Learned estimates of DFT results for possibly hypothetical materials (not simulated directly).

* Rb3CuS2Br3Cl [Fm-3]: ML-hybrid DFT (HSE06) predicted E_gap 3.01 eV